At the ML-r2SCAN meta-GGA level, amorphous Co79La12Nb9 (remark: a learned potential made the glass) shows a density of 8.19 g/cm³. At the ML-HSE06 hybrid DFT level, O₆Ra₂RuYb (Fm-3m) shows an electronic permittivity of 5.18. According to ML-r2SCAN meta-GGA, Ir3Hf on amorphous HfSiO4 (remark: a learned potential made the glass) has a unrelaxed work of separation of 1.77 J/m². At the ML model of the study of a defect (r²SCAN, against HSE06's band edges) level, a Mg atom occupying an In lattice site in AlCaInS₄ (Cmcm) (remark: further charges may be stable) shows a defect's formation energy in mid-gap, under the growth that favours it of 0.58 eV. At the ML-r2SCAN meta-GGA level, CuSc₅Se₄ (I4/m) shows a shear modulus of 50 GPa. According to an ML model of the study of a defect (r²SCAN, against HSE06's band edges, with one trapped carrier's self-interaction removed), a Nd atom occupying a Zr lattice site in O₄SnZr (Cmmm) (remark: further charges may be stable) has a defect's formation energy in mid-gap, under the growth that favours it of 2.06 eV. At the ML-r²SCAN+rVV10 level, BL HgBi₂S₄ (remark: this method failed a lab check) shows a work of separation of 0.501 J/m². According to ML-r²SCAN with HSE06 band edges, AlN (10-10) contacted by ScNiSi (remark: this method failed a lab check) has an electron barrier of 2.65 eV. According to ML-HSE06 with spin–orbit coupling, the junction between InₓGa₁₋ₓP (x = 0.5) and GaAs₁₋ₓSbₓ (x = 0.1875), strained to In₀.₀₆₂₅Ga₀.₉₃₇₅As (001) (remark: this method failed a lab check) has a hole barrier from the first layer into the second of -0.72 eV. At the ML-r2SCAN meta-GGA level, Ca₆CuIr (Fm-3m) shows a bulk modulus of 27.6 GPa. According to ML-r2SCAN meta-GGA, ScZrTa2N6 (Amm2) has a formation energy of -1.41 eV/atom. At the ML-r²SCAN+rVV10 with HSE06 band edges level, orthorhombic YAlO₃ (001) grown on cubic Si (100) shows a valence offset (film less substrate) of -4.28 eV.